Surrogate-model predictions

Calculations on the nearest-neighbour configuration of one Co atom in an interstitial position and a single Li atom replacing La in rhombohedral LaAlO3 (R-3c) with surrogate HSE06 yield a binding energy of the +1 complex of 2.52 eV.

Calculations on the F_C-S_C complex in 4H-SiC with ML-predicted HSE06 yield a binding energy (positive if they attract) (F_C(0) + S_C(0) → F_C–S_C(0)) of 1.71 eV.

With surrogate HSE06, we obtain for substitutional sulfur on the nitrogen sublattice paired with an oxygen interstitial in wurtzite GaN a binding energy (positive if they attract) (S_N(+1) + O_i(0) → S_N–O_i(+1)) of -0.02 eV.

Calculations on As on Hf's site next to interstitial Na in monoclinic HfO2 with surrogate HSE06 yield a charge-conserving binding energy for As_Hf(-3) + Na_i(+1) → As_Hf–Na_i(-2) of 1.49 eV.

Calculations on Zr substituting for Y paired with a Na interstitial in cubic Y2O3 (Ia-3) with estimated HSE06 yield a pair binding energy (Zr_Y(-1) + Na_i(+1) → Zr_Y–Na_i(0)) of 0.64 eV.

Calculations on Cu on Hf's site next to S on O's site in HfZrO4 (Pc) (an ordered alloy) with estimated HSE06 yield a binding energy (attraction positive) for Cu_Hf(-3) + S_O(0) → Cu_Hf–S_O(-3) of 1.2 eV.

With ML-HSE06, we obtain for the 1NN complex of interstitial Ni with the Al_Sn substitutional defect in rutile SnO2 a charge-conserving binding energy for Al_Sn(0) + Ni_i(+2) → Al_Sn–Ni_i(+2) of 1.37 eV.

Calculations on interstitial vanadium complexed with interstitial Na in Si with surrogate DFT-HSE06 yield a binding energy (positive if they attract) (Fermi level at mid-gap) of -0.06 eV.

Calculations on niobium incorporated on the gallium sublattice adjacent to a vanadium interstitial defect in β-gallium oxide (C2/m) with ML-estimated HSE06 yield a pairing energy for ($\mathrm{Nb_{Ga}}$–$\mathrm{vanadium_{i}}$) (q = +3) formed from $\mathrm{Nb_{Ga}}$ (q = +1) + $\mathrm{vanadium_{i}}$ (q = +2) (positive = bound) of -0.61 eV.

Calculations on Se at a site normally held by As with a vacant In site as its nearest neighbour in CuAu-I ordered InGaAs2 (an ordered alloy) with ML-predicted HSE06 yield a binding energy (positive if they attract) (between neutral defects) of 1.31 eV.

Calculations on chlorine at an interstitial site next to vanadium at an interstitial site in N₂OSi₂ (Cmc2₁, orthorhombic) with ML-HSE yield a binding energy E_b (neutral pair from neutral constituents, positive if bound) of 3.69 eV.

With ML-predicted HSE06, we obtain for the B_Ga-Sc_Ga pair in zinc-blende GaAs (F-43m) a neutral complex dissociation energy of 0.06 eV.